# Machine-learning estimates (not simulated directly)

Compound & Symmetry & Functional & Static ε$_r$ \\
\hline
CaNiTe2 & P-421m & ML-r²SCAN and r²SCAN+rVV10 & 21 \\
C$_6$H$_{10}$N$_4$O$_6$ & C2/c & ML-r²SCAN & 4.3 \\
RbFeF$_3$·2H$_2$O & Pcca & ML-r²SCAN+U and HSE06 & 7 \\
ZnMg$_2$Hf$_3$N$_6$ & Pnma & ML-r²SCAN & 47 \\
MoBa$_3$N$_4$ & C2/c & ML-r²SCAN & 17 \\
V$_2$La$_4$O$_{11}$ & P$\bar{1}$ & ML-r²SCAN & 17 \\
Sn$_3$Hf$_3$Ra$_2$Ba$_4$O$_{18}$ & P4/mmm & ML-r²SCAN and HSE06 & 24 \\
NbBi$_4$O$_7$Cl$_3$ & Cm & ML-r²SCAN & 50 \\